Machine-learned estimates follow: all values approximate what the named method would give, and none is a calculation or measurement. Some random noise has been added.

System: germanium containing Se occupying one Ge site and substitutional Al on the Ge site as nearest neighbours; functional: ML-estimated HSE06; complex binding energy (sum of the two neutral formation energies minus that of the neutral pair): about 1.8 eV.
The ML-estimated r2SCAN result for the interfacial work of separation (both surfaces relaxed, impurity retained by the one that binds it more strongly) of the Pd(001)/NbN(001) (rock salt structure) interface with an amount of O equivalent to 0.85 ML (remark: not checked against measurements) is 0.7 J/m2.
Here the relaxed separation work for the La(001)/B-ended TiB2(0001) (aluminium diboride structure) junction incorporating S impurities at 7.4e14 cm⁻² (remark: this method has passed no lab check, and failed one on pairs that react) is given by ML-estimated r2SCAN+rVV10 as 3.22 J/m2.
With ML-estimated HSE06, the pairwise binding energy for a complex of Cd occupying one Si site and substitutional Se on the Ge site at nearest-neighbour separation in SiGe, ordered as zinc blende (the real alloy is random) (remark: all defects neutral) is 2.9 eV.
The short answer is that the ML-estimated r2SCAN+rVV10 relaxed separation work (lower of the values for leaving the impurity on the film or on the substrate) for a film of Pd(001) on fluorite-type CdF2(111) with an amount of B equivalent to 0.60 ML at the interface (remark: this method failed a lab check: a work of adhesion's change between two substrates) is 0.7 J/m2.
Modelling the Pd(001)/β-silicon nitride-type Si3N4(0001) stack with a sheet density of 1.3e15 H atoms per cm² between the layers (remark: not checked against measurements) with ML-estimated r2SCAN, one finds that the relaxed separation work is 1.2 J/m².
Here the binding energy (drop in energy from two distant neutral defects to one neutral pair) for one Cd atom in place of a host Si atom next to the Fe_i defect in SiGe (F-43m) is given by ML-estimated HSE06 as about 1.7 eV.
